Task: estimate the ML-r2SCAN+rVV10 with HSE06 band edges result for ScAs(100) on an AgYTe<sub>2</sub>(001) substrate (remark: this method failed a lab check).
Answer: n-type Schottky barrier height 0.82 eV

Q: What does ML-r²SCAN give for CaY<sub>8</sub>Al<sub>8</sub>Sn<sub>13</sub> (I-4, No. 82)?
A: The intraband plasma frequency is 2.07 eV.

Task: estimate the ML-r2SCAN+rVV10 result for non-crystalline SiO<sub>2</sub>-Y<sub>2</sub>O<sub>3</sub>-TiO<sub>2</sub> (molar ratio 68.8:25:6.2) (remark: a learned potential made the glass).
Answer: Young's modulus (Y) 87 GPa

Task: estimate the ML-r²SCAN result for Zn2MoO4(PtO3) (P21) (at 300 K).
Answer: lattice thermal conductivity κ<sub>pure</sub> of isotopically pure material 2.58 W/mK

Q: What does ML-r2SCAN+U+rVV10 give for In<sub>4</sub>Fe<sub>3</sub>Ni<sub>3</sub>O<sub>12</sub> (C2/m, No. 12)?
A: The B<sub>0</sub> is 176 GPa.

Q: What does ML-r²SCAN give for a single Fe ↔ N site swap in iron mononitride (F-43m, No. 216) (charge: 0)?
A: The defect formation energy E<sub>form</sub> of a closely spaced antisite pair is 7.78 eV.

Q: What does ML-r2SCAN and r2SCAN+rVV10 give for Dy(OH)2I (P21/m)?
A: The ε<sub>∞</sub> is 3.97.

Task: estimate the ML-r²SCAN result for Sc<sub>7</sub>Al<sub>2</sub>Ag<sub>12</sub>Pd<sub>14</sub> (P3<sub>1</sub>21, No. 152).
Answer: E<sub>form</sub> -0.57 eV/atom

Task: estimate the ML-r²SCAN result for the (001) surface of Ca3La5Y2Ir3Os2Pt5 (Cm).
Answer: workfunction 2.69 eV

Q: What does ML-HSE give for Sc<sub>Zr</sub> in MgZrN<sub>2</sub> (I4<sub>1</sub>/amd, No. 141) (remark: further charges may be stable)?
A: The (0/-1) acceptor level above the valence band is 0.00 eV.

Q: What does an ML model of a learned potential give for non-crystalline SiO<sub>2</sub>-Al<sub>2</sub>O<sub>3</sub> (molar ratio 77.3:22.7)?
A: The density is 2.36 g cm⁻³.

Q: What does ML-r²SCAN give for Gd<sub>3</sub>LuAl<sub>12</sub>Cu<sub>4</sub> (Cmc2<sub>1</sub>, No. 36)?
A: The B<sub>0</sub> is 94 GPa.

Q: What does ML-r²SCAN give for lead monoxide (F-43m, No. 216)?
A: The ε<sub>∞</sub> (r2SCAN) is 5.78.

Q: What does ML-HSE give for the (001) surface of FeNbO4 (P2/c) (from the bulk band edges)?
A: The E<sub>vac</sub> − E<sub>VBM</sub> is 8.28 eV.

Q: What does ML-r2SCAN+rVV10 give for NiAl(110) on top of BiOCl(001) (remark: this method failed a lab check)?
A: The ideal work of separation (W<sub>sep</sub>) is 0.31 J/m2.

Task: estimate the ML-r²SCAN result for CuGa<sub>4</sub> (I4/m, No. 87).
Answer: bulk resistivity at room temperature 9.4 micro-ohm cm

Q: What does ML-r²SCAN give for SiO<sub>2</sub>/HfO<sub>2</sub> (amorphous, oxide dipole layer with Hg/Ti = 50/50) (remark: a learned potential made the glass; this method failed a lab check; the HfO2 is largely crystalline)?
A: The ΔV<sub>th</sub> is -0.571 V.

Task: estimate the ML model of a dielectric-dependent hybrid + SOC result for the NaNbO<sub>3</sub>/Ba<sub>0.5</sub>Sr<sub>0.5</sub>HfO<sub>3</sub> interface on AgTaO<sub>3</sub>(001) (remark: this method failed a lab check).
Answer: CBO (Ba<sub>0.5</sub>Sr<sub>0.5</sub>HfO<sub>3</sub> relative to NaNbO<sub>3</sub>) 2.35 eV

Task: estimate the ML-r2SCAN+U+rVV10 result for K<sub>22</sub>CaCu<sub>8</sub>O<sub>16</sub> (C2, No. 5).
Answer: CBM effective mass 1.03 m0

Task: estimate the ML-r²SCAN result for K2ZnTiSeS3 (Cm).
Answer: E<sub>form</sub> -1.37 eV/atom

Q: What does ML-r2SCAN with HSE06's shift give for non-crystalline Si<sub>0.76</sub>Ti<sub>0.15</sub>Zr<sub>0.09</sub>O<sub>1.85</sub>N<sub>0.1</sub> (remark: a learned potential made the glass; this method failed a lab check)?
A: The predicted Tauc gap is 4.49 eV.

Q: What does ML-r²SCAN give for Zr<sub>2</sub>GaC (R3m, No. 160)?
A: The intraband plasma frequency is 3.87 eV.

Q: What does ML-r²SCAN give for crystalline TaC on a-Al<sub>2</sub>O<sub>3</sub>, with 7 O/nm² at the interface (remark: a learned potential made the glass)?
A: The work of adhesion W<sub>ad</sub> for rigid separation is 1.79 J/m2.

Task: estimate the ML-r²SCAN result for HfTiZn<sub>2</sub>In(111) surface (Amm2, No. 38).
Answer: workfunction 4.16 eV

Q: What does ML-r2SCAN+rVV10 with HSE06 band edges give for Rh(001) on SrSnO3(001) (orthorhombic perovskite structure)?
A: The n-type Schottky barrier height is 0.61 eV.

Q: What does an ML model of a learned potential give for amorphous As58Mg42 oxide?
A: The density is 3.51 g cm⁻³.

Q: What does ML-r2SCAN+rVV10 give for monolayer SnO on NiTe2?
A: The work of adhesion W<sub>adh</sub> for rigid separation is 0.26 J/m2.

Task: estimate the ML-r²SCAN result for the (001) surface of Y4Mg3Fe (P4/mmm).
Answer: specific surface energy 0.92 J/m2

Q: What does ML-r²SCAN give for V<sub>3</sub>Ni on a-HfO<sub>2</sub> (remark: a learned potential made the glass)?
A: The work of adhesion W<sub>ad</sub> for rigid separation is 3.15 J/m2.

Task: estimate the ML-r2SCAN+rVV10 result for BaBiO<sub>3</sub>(111) on a BaO<sub>2</sub>(001) substrate, lattice match 2 (remark: this method failed a lab check).
Answer: separation work 0.66 J/m2

Task: estimate the ML-r²SCAN result for non-crystalline Si<sub>0.82</sub>Zr<sub>0.18</sub>O<sub>0.8</sub>N<sub>0.8</sub> (remark: a learned potential made the glass).
Answer: zero-frequency dielectric constant 8.8

Task: estimate the ML-r²SCAN result for the ZrC/InAlP<sub>2</sub>(110) interface.
Answer: specific interface energy γ<sub>i</sub> 0.40 J/m2